Surrogate-model predictions

P-6m2 zirconium monotelluride (10-11) grown on Cmcm tantalum monoboride (111); ML-predicted r2SCAN+rVV10; work of interfacial separation: 3.28 J/m^2
Pnma neodymium orthoborate (101) grown on Fd-3m carbon(100); ML-predicted r2SCAN+rVV10; work of interfacial separation: 0.92 J/m^2
I4/mmm diplatinum silicide (112) grown on P-4m2 Si3Ge(110) [diamond structure (100)]; ML-predicted r2SCAN+rVV10 (remark: this method failed a lab check: work of separation); work of interfacial separation: 2.56 J/m^2
P-4m2 InGaP2(100) [zincblende (110)] grown on Pnma antimony selenide (101); ML-predicted r2SCAN+rVV10; work of interfacial separation: 0.66 J/m^2
Fm-3m aluminum(111) grown on Cmcm CaAg(010); ML-predicted r2SCAN+rVV10; work of interfacial separation: 1.49 J/m^2
Fm-3m thorium monophosphide (100) grown on P4/nmm Ta2Se(001); ML-predicted r2SCAN+rVV10; work of interfacial separation: 0.69 J/m^2
yttrium(0001)/aluminum nitride (10−10) stack; ML-predicted r2SCAN+rVV10 (remark: this method failed its lab check); work of separation (WoS): 2.65 J/m^2
Pm-3m CoGa(110) grown on P6_3/mmc chromium aluminum carbide (0001); ML-predicted r2SCAN+rVV10; work of interfacial separation: 4.61 J/m^2